Estimated by a model fitted to DFT

ML-r²SCAN+rVV10 run on tetragonal TaMoN(001) on top of tetragonal Zr₃GeO₈(001) (remark: this method failed a lab check: work of separation) finished: work of interfacial separation = 2.1 J m⁻²
ML-r²SCAN+rVV10 run on Fd-3m ZnGa2O4(100) on F-43m TiPtGe(100) finished: work of interfacial separation = 2.9 J m⁻²
ML-r²SCAN+rVV10 run on Im-3m Ta(110) on Pmmn Cu3Al(001) finished: work of interfacial separation = 3.9 J m⁻²
ML-r²SCAN+rVV10 run on cubic MgPd(111) on top of fcc Ni(100) finished: work of interfacial separation = 3.2 J m⁻²
ML-r²SCAN+rVV10 run on tetragonal WSi₂(001) on top of cubic MgTe₂(100) (remark: this method failed a lab check: work of separation) finished: work of interfacial separation = 0.9 J m⁻²
ML-r²SCAN+rVV10 run on tetragonal Ta₂Ni(101) on top of B₂₇-TiB(101) finished: work of interfacial separation = 5.4 J m⁻²
ML-r²SCAN+rVV10 run on orthorhombic V₂B₃(010) on top of cubic Cu₃Au(100) finished: work of interfacial separation = 4.1 J m⁻²
ML-r²SCAN+rVV10 run on tetragonal Pt₃Ge(211) on top of hexagonal InN(112̄0) (remark: this method failed a lab check: work of separation) finished: work of interfacial separation = 2.3 J m⁻²
ML-r²SCAN+rVV10 run on P4/mmm CuAu(001) on R-3m CuAlO2(01-12) (remark: this method failed a lab check: work of separation) finished: work of interfacial separation = 1.4 J m⁻²
ML-r²SCAN+rVV10 run on La(001) on MgAl₂O₄(001) (remark: this method failed a lab check: a work of adhesion's change between two substrates) finished: work of separation (WoS) = 0.7 J m⁻²
ML-r²SCAN+rVV10 run on orthorhombic PtSi(100) on top of tetragonal MgSiAs₂(100) (remark: this method failed a lab check: work of separation) finished: work of interfacial separation = 2.1 J m⁻²
ML-r²SCAN+rVV10 run on orthorhombic TlI(010) on top of trigonal SrSb₂O₆(112̄0) finished: work of interfacial separation = 0.5 J m⁻²
ML-r²SCAN+rVV10 run on cubic Yb(111) on top of cubic Li₂AgSb(100) (remark: this method failed a lab check: work of separation) finished: work of interfacial separation = 1.4 J m⁻²
ML-r²SCAN+rVV10 run on cubic HoTl(110) on top of hexagonal ScB₂(101̄1) finished: work of interfacial separation = 2.4 J m⁻²
ML-r²SCAN+rVV10 run on monoclinic ZrTe₃(001) on top of tetragonal BaO₂(001) (remark: this method failed a lab check: work of separation) finished: work of interfacial separation = 0.4 J m⁻²
ML-r²SCAN+rVV10 run on hexagonal WC(101̄0) on top of hcp Lu(0001) finished: work of interfacial separation = 4.6 J m⁻²
ML-r²SCAN+rVV10 run on Ir(111) on BeAl₂O₄(100) (remark: this method failed a lab check: a work of adhesion's change between two substrates) finished: work of separation (WoS) = 1.5 J m⁻²
ML-r²SCAN+rVV10 run on orthorhombic ZrSi(010) on top of L10 NbIr(110) finished: work of interfacial separation = 4.1 J m⁻²
ML-r²SCAN+rVV10 run on tetragonal FePd(001) on top of cubic GaAs(111)B (remark: this method failed a lab check: work of separation) finished: work of interfacial separation = 2.6 J m⁻²
ML-r²SCAN+rVV10 run on cubic LaS(100) on top of orthorhombic ScGe(001) finished: work of interfacial separation = 1.1 J m⁻²
ML-r²SCAN+rVV10 run on bcc Li(110) on top of rhombohedral BaSiF₆(112̄0) (remark: this method failed a lab check: work of separation) finished: work of interfacial separation = 0.8 J m⁻²
ML-r²SCAN+rVV10 run on I4/mcm Zr2Ni(110) on Pna21 ZnSiN2(100) (remark: this method failed a lab check: work of separation) finished: work of interfacial separation = 3.2 J m⁻²
ML-r²SCAN+rVV10 run on Ag(111) on NbSi₂(0001) (remark: this method has passed no lab check, and failed one on pairs that react) finished: work of separation (WoS) = 2.3 J m⁻²
ML-r²SCAN+rVV10 run on hexagonal Pd₂Si(101̄0) on top of cubic DyH₂(111) finished: work of interfacial separation = 2.9 J m⁻²
ML-r²SCAN+rVV10 run on Ni(111) on ZrO2-terminated BaZrO₃(001) (remark: this method failed a lab check: a work of adhesion's change between two substrates) finished: work of separation (WoS) = 1.5 J m⁻²
ML-r²SCAN+rVV10 run on Fm-3m Rh2P(111) on Cmcm Hf3AlN(001) finished: work of interfacial separation = 3.5 J m⁻²
ML-r²SCAN+rVV10 run on hexagonal Cr₂AlC(101̄0) on top of zinc-blende BeTe(110) (remark: this method failed a lab check: work of separation) finished: work of interfacial separation = 0.7 J m⁻²
ML-r²SCAN+rVV10 run on chalcopyrite AgGaTe₂(101) on top of tetragonal YPO₄(100) finished: work of interfacial separation = 0.3 J m⁻²
ML-r²SCAN+rVV10 run on P21/c MoO2(010) on Fm-3m Fe3Al(100) finished: work of interfacial separation = 2.9 J m⁻²
ML-r²SCAN+rVV10 run on tetragonal TiAl₃(112) on top of monoclinic Pt₃Si(101̄) finished: work of interfacial separation = 3.6 J m⁻²
ML-r²SCAN+rVV10 run on Pm-3m TbZn(100) on Fd-3m HfMo2(100) finished: work of interfacial separation = 3.7 J m⁻²
ML-r²SCAN+rVV10 run on monoclinic V₂Se₉(110) on top of orthorhombic Pb₂OClF(010) finished: work of interfacial separation = 0.5 J m⁻²